Estimated by a model fitted to DFT

When the Fe_B-La_B complex in cubic BAs in F-43m is calculated with ML-predicted hybrid DFT (HSE06), the E_bind for Fe_B⁺ + La_B⁰ → (Fe_B-La_B)⁺ (energy cost of separating the pair) is 0.27 eV.

When Ti_i migration in 3C-SiC (q = 0) is calculated with surrogate DFT (r2SCAN), the migration barrier is 2.13 eV.

When In_i migration in wurtzite ZnO (q = +3) is calculated with ML-estimated hybrid DFT (HSE06), the migration barrier is 1.15 eV.

When S_i migration in bixbyite Sc2O3 (q = +2) is calculated with ML-predicted hybrid DFT (HSE06), the migration barrier is 1.66 eV.

When the V_O-Co_i complex in zircon (ZrSiO4) is calculated with estimated hybrid DFT (HSE06), the E_bind for V_O²⁺ + Co_i³⁺ → (V_O-Co_i)⁵⁺ (energy cost of separating the pair) is -1.58 eV.

We ran surrogate hybrid DFT (HSE06) on the Mn_Ga-Mn_i complex in wurtzite GaN in P6_3mc and found that its E_bind for neutral defects (energy cost of separating the pair) is 2.23 eV.

When C on O's site next to Y on Si's site in alpha-quartz SiO2 in P3221 is calculated with ML-hybrid DFT (HSE06) (remark: shallow levels aren't counted), the (2-/3-) level relative to the valence band maximum is 6.15 eV.

When the O_N-Co_i complex in c-BN is calculated with ML-estimated hybrid DFT (HSE06) (remark: shallow levels aren't counted), the (3+/2+) level relative to the valence band maximum is 0.84 eV.